# Values estimated by a neural network for materials that may not exist

When Ba2 Bi1 Te5 in Cm is calculated with ML-r2SCAN+rVV10, the ρλ is 44.2 ×10⁻¹⁶ Ω m².
When Mn1 Sn4 Zn1 in I4/mcm is calculated with ML-r2SCAN, the B/G is 2.12.
We ran ML-r2SCAN+rVV10 shifted to the HSE06 gap on Cl6 Li1 Rb2 Tl1 in R3 and found that its direct absorption onset at α = 10 μm⁻¹ is 3.69 eV.
When NaPr2RuO6 in R-3m is calculated with ML-r2SCAN (remark: 4f moments left out), the d(log moment)/d(log volume) is 0.12.
When a (0001)-oriented surface of S2 Si1 in P3̄m1 (from the bulk band edges) is calculated with ML-HSE06, the electron affinity (EA) is 4.84 eV.
We ran ML-r2SCAN on GaZn6 in R-3 and found that its lowest plasmon energy ħω_pl is 12.6 eV.
When Ca2 Ir1 Ni1 Zn4 in Amm2 is calculated with ML-r2SCAN, the elastic constant C13 is 42 GPa.
When Fe3 In3 Ir1 Ni3 in C2/m is calculated with ML-r2SCAN, the ε_2^inter(0.5 eV) is 66.